Estimated by a model fitted to DFT

With ML-HSE06 hybrid DFT, we obtain for As on Al's site next to interstitial Be in alpha-Al2O3 (R-3c) (remark: shallow levels aren't counted) a trap level Et − Ev (0/2-) of 6.69 eV.
Calculations on a lithium–hydrogen defect pair (Li_i–H_i) in argutite (GeO2) with ML-estimated HSE06 hybrid DFT (remark: shallow levels aren't counted) yield a trap level Et − Ev (2+/0) of 3.61 eV.
With ML-estimated HSE06 hybrid DFT, we obtain for a silicon–barium defect pair (Si_O–Ba_Zr) in monoclinic ZrO2 (remark: shallow levels aren't counted) a trap level Et − Ev (2-/3-) of 4.1 eV.
With ML-HSE06 hybrid DFT, we obtain for a zirconium–boron defect pair (Zr_Si–B_Si) in HfSiO4 (I41/amd, tetragonal) (remark: shallow levels aren't counted) a trap level Et − Ev (0/1-) of 1.31 eV.
Calculations on a beryllium–aluminum defect pair (Be_Si–Al_Si) in beta-Si3N4 with estimated HSE06 hybrid DFT (remark: shallow levels aren't counted) yield a trap level Et − Ev (2-/3-) of 2.49 eV.
With estimated HSE06 hybrid DFT, we obtain for a germanium–gallium defect pair (Ge_Si–Ga_C) in 4H-SiC (P63mc, hexagonal) (remark: shallow levels aren't counted) a trap level Et − Ev (2+/1+) of 0.17 eV.
With ML-estimated HSE06 hybrid DFT, we obtain for Ta on Hf's site next to interstitial Ni in HfO2 (Pca21) (remark: shallow levels aren't counted) a trap level Et − Ev (1+/0) of 4.52 eV.
With ML-predicted HSE06 hybrid DFT, we obtain for a carbon–magnesium defect pair (C_i–Mg_Ga) in beta-Ga2O3 (remark: shallow levels aren't counted) a trap level Et − Ev (2+/1+) of 0.36 eV.
With estimated HSE06 hybrid DFT, we obtain for C on P's site next to interstitial Ni in zinc-blende InP (F-43m) (remark: shallow levels aren't counted) a trap level Et − Ev (0/1-) of 0.78 eV.
Calculations on a cobalt–gallium defect pair (Co_i–Ga_Hf) in ordered Hf0.5Zr0.5O2 (Pc, monoclinic) (ordered alloy) with ML-predicted HSE06 hybrid DFT (remark: shallow levels aren't counted) yield a trap level Et − Ev (2-/3-) of 5.37 eV.
Calculations on a cobalt–bismuth defect pair (Co_i–Bi_Si) in Si-I with ML-HSE06 hybrid DFT (remark: shallow levels aren't counted) yield a trap level Et − Ev (2+/1+) of 0.71 eV.
With estimated HSE06 hybrid DFT, we obtain for a potassium–indium defect pair (K_Ce–In_Ce) in ceria (CeO2) (Fm-3m, cubic) (remark: shallow levels aren't counted) a trap level Et − Ev (1-/2-) of 0.95 eV.